Estimates, from a fitted model

# ML-estimated formation enthalpy per atom [eV per atom]; ML-estimated Debye temperature Θ_D [K]; ML-estimated melting point [K]; ML-estimated bulk modulus B [GPa]; ML-estimated hardness [GPa]
La5O12Y3 -3.81 399 2469 129 6.8
NaCsCl2 -2.21 196 857 19.2 0.26
Mn0.51Sb0.49O2 -1.80 507 1589 149 11
Hf2Ga5 -0.47 328 1429 109 4.8
Mn0.4Co0.6N2.92 0.46 345 682 41.0 3.8
TbTaTe4 -0.85 163 1525 37.3 1.7
LiSb -0.44 217 800 28.8 1.4
O7Pd2Sb2 -1.21 454 1491 160 10
GeP2 -0.11 346 990 41.5 4.5
ordered TiSi0.6Ge0.4 -0.73 569 1967 141 12
Ga0.089Al0.801B2 -0.10 836 1603 166 14
CuPO5H3 -1.55 427 796 42.8 3.7
GePt3 -0.40 237 1450 229 3.3
Li2Se3 -0.80 229 703 26.5 1.3
CaScSiO4F -3.67 607 1868 114 7.1
La5Fe2 (No. 15) -0.02 150 862 32.4 1.5
YBrO -3.31 261 1657 42.9 2.9
Ag3CrSe2 -0.28 175 1149 67 1.0
Y3In2 -0.55 217 1584 58 2.3
Fe51Zr14 -0.19 410 1773 142 7.6
K6Ta4Se3H6O25 -1.98 298 1041 37.3 2.6
Ta2S5 -1.01 236 1428 41.2 3.8
Cs3Eu2Zn3Br9Cl6 -1.83 125 753 13.7 1.0
Cr3FeO -0.61 486 1651 172 8